Properties predicted by machine learning for known or invented materials

Ba2N2Nd (space group No. 71) was studied in ML-r2SCAN+rVV10, where its elastic constant (C12) equals 30 GPa.
Al4Cu3Zn4 (space group No. 71) was studied in ML-r²SCAN, where its elastic constant (C12) equals 88 GPa.
Cu2PtSc2 (space group No. 71) was studied in ML-r²SCAN, where its elastic constant (C12) equals 112 GPa.
Within ML-r²SCAN, La5SrZn4 (space group No. 123) is found to have an elastic constant (C12) of 25 GPa.
Within ML-r2SCAN+U and HSE06, Al2CoFeIn2O8 (space group No. 14) is found to have an elastic constant (C12) of 129 GPa.
Within ML-r²SCAN, Mg2SY6 (space group No. 225) is found to have an elastic constant (C12) of 36 GPa.
Hg6Lu4Rb3Ru5W (space group No. 156) was studied in ML-r²SCAN, where its elastic constant (C12) equals 44 GPa.
Within ML-r²SCAN, InS6Ta3 (space group No. 193) is found to have an elastic constant (C12) of 45 GPa.